We used a machine-learned model to estimate what the named method would give for every value below; these are not calculations or measurements. Some random noise has been added.

The value we adopt for the ML-r2SCAN segregation energy per dopant atom of an extra iron atom between lattice sites at the boundary between Si(110) and a film of La<sub>2</sub>Ni<sub>3</sub> (remark: an idealized interface) is -1.89 eV.
ML-r2SCAN predicts the segregation energy per dopant atom for tellurium occupying one Si site at the boundary between SiGe(001) and a film of amorphous Al<sub>0.6</sub>Hf<sub>0.4</sub>O<sub>1.7</sub> (remark: an idealized interface; a learned potential made the glass) to be about -0.9 eV.
ML-r2SCAN | MoSi<sub>2</sub> (MoSi2 type) on Ge(110) with tin occupying one Ge site at the interface (remark: an idealized interface) | bulk-to-interface transfer energy (dopant energy at the best interface site minus that in the semiconductor) | about -0.7 eV
Entry for interstitial ruthenium at the Mo<sub>3</sub>Ge/Ge(110) interface (remark: an idealized interface): ML-r2SCAN segregation energy per dopant atom = about -2.06 eV.
The short answer is that the ML-r2SCAN segregation energy per dopant atom for EuSi<sub>2</sub> (ThSi2 type) on Si(110) with a single sulfur atom replacing Si at the interface (remark: an idealized interface) is about -3.85 eV.
ML-r2SCAN predicts the segregation energy (best interface site versus semiconductor bulk, negative values favour pile-up) for Re on SiGe(001) with nitrogen at a site normally held by Si at the interface (remark: an idealized interface) to be -2.2 eV.
The dopant segregation energy (positive if the dopant prefers the semiconductor interior to every interface site) obtained with ML-r2SCAN for boron on a host lattice site at the interface between SrSi and SiGe(110) (remark: an idealized interface) is -0.5 eV.
Result for a single carbon interstitial at the buried interface of PdGe-covered Si(111) (remark: an idealized interface), ML-r2SCAN level, segregation energy (minimum dopant energy over interface sites minus its energy within the semiconductor): -1.3 eV.
Applied to the Os/Si(110) interface with the S_Si substitutional defect (remark: an idealized interface), ML-r2SCAN gives the energy of segregation (dopant at the optimal interface site minus dopant in the semiconductor) as about -2.1 eV.
For reference, the ML-r2SCAN segregation energy per dopant atom for a substitutional antimony atom where VP<sub>4</sub> meets SiGe(001) (remark: an idealized interface) is -0.86 eV.
Modelling selenium at a site normally held by Si at the interface that Si(110) forms with YPt<sub>2</sub> (relaxed from COD 2310882) (remark: an idealized interface) with ML-r2SCAN, one finds that the dopant segregation energy is about -2.9 eV.
With ML-r2SCAN, the dopant segregation energy (positive if the dopant prefers the semiconductor interior to every interface site) for Tl (hcp) on Ge(111) with silicon on the Ge sublattice at the interface (remark: an idealized interface) is 0.20 eV.
Density functional theory with ML-r2SCAN puts the interface segregation energy for an interface between ZrGe and Si(001) containing the Co_i defect (remark: an idealized interface) at -2.12 eV.
With the ML-r2SCAN functional, the dopant segregation energy (positive if the dopant prefers the semiconductor interior to every interface site) for bismuth on the Ge sublattice located at the Ge(001)/Ti<sub>5</sub>Ge<sub>3</sub> boundary (remark: an idealized interface) works out to about -1.5 eV.
ML-r2SCAN | one sulfur atom in place of a host Ge atom at the Ge(001) face beneath a layer of amorphous Ga<sub>2</sub>O<sub>3</sub> (remark: an idealized interface; a learned potential made the glass) | bulk-to-interface segregation energy | -1.3 eV
